Machine-learning estimates, not calculations

{"compound": "Sc (0001)/Sr-terminated SrZrO3 (101) interface", "method": "surrogate r²SCAN+rVV10", "remark": "this method failed a lab check: a work of adhesion's change between two substrates", "work of separation [J/m²]": 1.45}
{"compound": "LaPb3 (100) grown on Ag2O (110)", "method": "surrogate r²SCAN+rVV10", "remark": "this method failed a lab check: work of separation", "work of separation [J/m²]": 2.92}
{"compound": "LaCuO2 (01-12) grown on cubic PbTiO3 (100)", "method": "surrogate r²SCAN+rVV10", "work of separation [J/m²]": 1.65}
{"compound": "Na2Se (111) grown on AgBr (110)", "method": "surrogate r²SCAN+rVV10", "work of separation [J/m²]": 0.61}
{"compound": "Ti3AlC (100) grown on AuSn4 (010)", "method": "surrogate r²SCAN+rVV10", "work of separation [J/m²]": 2.31}
{"compound": "I-42d CuBS2(101) on I23 Bi12GeO20(100)", "method": "surrogate r²SCAN+rVV10", "work of separation [J/m²]": 0.78}
{"compound": "R-3m RbTbSe2(10-11) on P-3m1 MgBr2(0001)", "method": "surrogate r²SCAN+rVV10", "work of separation [J/m²]": 0.17}
{"compound": "Cu(111) on LaInO3(100) (orthorhombic perovskite structure)", "method": "surrogate r²SCAN+rVV10", "remark": "this method failed a lab check: a work of adhesion's change between two substrates", "work of separation [J/m²]": 1.27}
{"compound": "TiN (100) grown on CuGaO2 (01-12)", "method": "surrogate r²SCAN+rVV10", "remark": "this method failed a lab check: work of separation", "work of separation [J/m²]": 1.85}
{"compound": "Pm-3m HfIr3(110) on P21/c NdS2(100)", "method": "surrogate r²SCAN+rVV10", "remark": "this method failed a lab check: work of separation", "work of separation [J/m²]": 2.51}
{"compound": "Mg (0001) grown on LuIr2 (110)", "method": "surrogate r²SCAN+rVV10", "work of separation [J/m²]": 3.2}
{"compound": "HfIr3 (110) grown on Cu3Ge (001)", "method": "surrogate r²SCAN+rVV10", "work of separation [J/m²]": 3.75}
{"compound": "PtS (110) grown on KLaO2 (0001)", "method": "surrogate r²SCAN+rVV10", "work of separation [J/m²]": 0.62}
{"compound": "Fm-3m Au(100) on Pm-3m BaNbO3(110)", "method": "surrogate r²SCAN+rVV10", "work of separation [J/m²]": 1.42}
{"compound": "Pm (0001) grown on ZrTe3 (001)", "method": "surrogate r²SCAN+rVV10", "work of separation [J/m²]": 2.12}
{"compound": "WC (10-10) grown on Fe3Al (110)", "method": "surrogate r²SCAN+rVV10", "work of separation [J/m²]": 5.09}
{"compound": "La (001)/B-terminated VB2 (0001) interface", "method": "surrogate r²SCAN+rVV10", "remark": "this method has passed no lab check, and failed one on pairs that react", "work of separation [J/m²]": 4.02}
{"compound": "Pm-3m CsPbF3(100) on R-3c IrF3(10-14)", "method": "surrogate r²SCAN+rVV10", "work of separation [J/m²]": 1.3}
{"compound": "Cu (110) grown on La2O2Se (0001)", "method": "surrogate r²SCAN+rVV10", "remark": "this method failed a lab check: work of separation", "work of separation [J/m²]": 1.34}
{"compound": "La2O2Se (01-11) grown on ZnSb (001)", "method": "surrogate r²SCAN+rVV10", "work of separation [J/m²]": 0.46}
{"compound": "P6422 TaSi2(10-10) on P4/mmm TiAl(001)", "method": "surrogate r²SCAN+rVV10", "work of separation [J/m²]": 4.62}
{"compound": "NdCuS2 (001) grown on GaS (0001)", "method": "surrogate r²SCAN+rVV10", "work of separation [J/m²]": 0.25}
{"compound": "LuNiSb (110) grown on InAs (110)", "method": "surrogate r²SCAN+rVV10", "work of separation [J/m²]": 1.95}
{"compound": "TiGa3 (101) grown on Bi (01-12)", "method": "surrogate r²SCAN+rVV10", "work of separation [J/m²]": 1.49}
{"compound": "Sc(0001) on Ti-ended Ti5Si3(10−11) (Mn5Si3 structure)", "method": "surrogate r²SCAN+rVV10", "remark": "this method has passed no lab check, and failed one on pairs that react", "work of separation [J/m²]": 3.23}
{"compound": "MnGa (001) grown on Lu (10-10)", "method": "surrogate r²SCAN+rVV10", "work of separation [J/m²]": 3.34}
{"compound": "Pt (100) grown on PtS (101)", "method": "surrogate r²SCAN+rVV10", "remark": "this method failed a lab check: work of separation", "work of separation [J/m²]": 2.48}
{"compound": "Fm-3m ScB12(110) on Pnnm Zr2Se(100)", "method": "surrogate r²SCAN+rVV10", "work of separation [J/m²]": 2.64}
{"compound": "YMg (100) grown on Ni3Si (110)", "method": "surrogate r²SCAN+rVV10", "work of separation [J/m²]": 3.97}
{"compound": "CuAlS2 (110) grown on cubic CdSe (110)", "method": "surrogate r²SCAN+rVV10", "work of separation [J/m²]": 0.42}
{"compound": "AuSn (0001) grown on SrAgP (10-12)", "method": "surrogate r²SCAN+rVV10", "remark": "this method failed a lab check: work of separation", "work of separation [J/m²]": 1.82}
{"compound": "Lu (10-10) grown on PtSi (101)", "method": "surrogate r²SCAN+rVV10", "work of separation [J/m²]": 3.86}